# A fitted model's guesses for possibly hypothetical materials (not calculations)

With ML-r2SCAN, quasi-harmonic to first order, we obtain for ordered Ga0.5In0.5 in #221 a mean linear thermal expansion at 300 K by r2SCAN of 26.4 10⁻⁶/K.

Calculations on F5Zn2 in #166 with ML-r2SCAN, quasi-harmonic to first order yield a mean linear thermal expansion at 300 K by r2SCAN of 15.0 10⁻⁶/K.

Calculations on Mn4CN3 in P1 with ML-r2SCAN, quasi-harmonic to first order yield a mean linear thermal expansion at 300 K by r2SCAN of 8.3 10⁻⁶/K.

Calculations on CuNiW in #12 with ML-r2SCAN, quasi-harmonic to first order yield a mean linear thermal expansion at 300 K by r2SCAN of 9.1 10⁻⁶/K.

Calculations on Ti4BeB2 in #14 with ML-r²SCAN yield a mean linear thermal expansion at 300 K of 6.8 ppm/K.

Calculations on Ba3Fe3Po2Ir3 in P4/nmm with ML-r2SCAN, quasi-harmonic to first order yield a mean linear thermal expansion at 300 K by r2SCAN of 14.1 10⁻⁶/K.

Calculations on palladium monogermanide in #146 with ML-r2SCAN, quasi-harmonic to first order yield a mean linear thermal expansion at 300 K by r2SCAN of 14.1 10⁻⁶/K.

Calculations on Y5IrBi2 in #62 with ML-r2SCAN, quasi-harmonic to first order yield a mean linear thermal expansion at 300 K by r2SCAN of 11.5 10⁻⁶/K.

Calculations on Ba2LaMn3O7 in Pmmm with ML-r2SCAN, quasi-harmonic to first order yield a mean linear thermal expansion at 300 K by r2SCAN of 12.8 10⁻⁶/K.

With ML-r2SCAN, quasi-harmonic to first order, we obtain for SrPbCdO2Cl2 in Cm a mean linear thermal expansion at 300 K by r2SCAN of 14.7 10⁻⁶/K.

Calculations on CaZnF4 in I41/amd with ML-r2SCAN, quasi-harmonic to first order yield a mean linear thermal expansion at 300 K by r2SCAN of 12.6 10⁻⁶/K.

With ML-r2SCAN, quasi-harmonic to first order, we obtain for ZrAgGe2 in P-62m a mean linear thermal expansion at 300 K by r2SCAN of 14.3 10⁻⁶/K.

Calculations on Mo3Co3N in #227 with ML-r2SCAN, quasi-harmonic to first order yield a mean linear thermal expansion at 300 K by r2SCAN of 7.9 10⁻⁶/K.

Calculations on Hf2NiGe2 in #12 with ML-r²SCAN yield a mean linear thermal expansion at 300 K of 9.1 ppm/K.

With ML-r²SCAN, we obtain for BaRa3O4 in #65 a mean linear thermal expansion at 300 K of 15.8 ppm/K.

Calculations on HfNbRu2 in #225 with ML-r2SCAN, quasi-harmonic to first order yield a mean linear thermal expansion at 300 K by r2SCAN of 7.3 10⁻⁶/K.

Calculations on Hf2BeGeTe in #187 with ML-r2SCAN+rVV10, quasi-harmonic to first order yield a mean linear thermal expansion at 300 K by r2SCAN of 8.3 10⁻⁶/K.

Calculations on LuGa7N8 in #8 with ML-r²SCAN yield a mean linear thermal expansion at 300 K of 3.8 ppm/K.

With ML-r²SCAN, we obtain for Sc2TiN in Immm a mean linear thermal expansion at 300 K of 7.5 ppm/K.

Calculations on Cu3AlGeS5 in #9 with ML-r2SCAN+rVV10 yield a mean linear thermal expansion at 300 K of 9.5 ppm/K.

Calculations on Pb3Si in P-4m2 with ML-r2SCAN, quasi-harmonic to first order yield a mean linear thermal expansion at 300 K by r2SCAN of 8.9 10⁻⁶/K.

With ML-r²SCAN, we obtain for Rh2Ga in #62 a mean linear thermal expansion at 300 K of 9.9 ppm/K.

Calculations on Co2GeIr3Pt2 in #38 with ML-r2SCAN, quasi-harmonic to first order yield a mean linear thermal expansion at 300 K by r2SCAN of 9.5 10⁻⁶/K.

With ML-r2SCAN+U+rVV10, we obtain for Na2Ta2O5 in #156 a mean linear thermal expansion at 300 K of 9.0 ppm/K.

Calculations on CaCuSi3 in #107 with ML-r2SCAN, quasi-harmonic to first order yield a mean linear thermal expansion at 300 K by r2SCAN of 15.2 10⁻⁶/K.

Calculations on Ti5Ir3 in #193 with ML-r²SCAN yield a mean linear thermal expansion at 300 K of 8.0 ppm/K.

Calculations on Mn2Cr2SnGe in #129 with ML-r²SCAN yield a mean linear thermal expansion at 300 K of 17.1 ppm/K.

With ML-r2SCAN, quasi-harmonic to first order, we obtain for Mn3In2Si3 in #193 a mean linear thermal expansion at 300 K by r2SCAN of 16.3 10⁻⁶/K.

With ML-r2SCAN, quasi-harmonic to first order, we obtain for Ti20BiTe15N in #12 a mean linear thermal expansion at 300 K by r2SCAN of 12.5 10⁻⁶/K.

With ML-r2SCAN, quasi-harmonic to first order, we obtain for W2Au2Al3 in I4/mmm a mean linear thermal expansion at 300 K by r2SCAN of 9.9 10⁻⁶/K.

Calculations on Sc4V2Al3C3 in #15 with ML-r2SCAN, quasi-harmonic to first order yield a mean linear thermal expansion at 300 K by r2SCAN of 8.3 10⁻⁶/K.

With ML-r2SCAN, quasi-harmonic to first order, we obtain for ordered Sr0.5Ca0.5Si2 in #123 a mean linear thermal expansion at 300 K by r2SCAN of 16.2 10⁻⁶/K.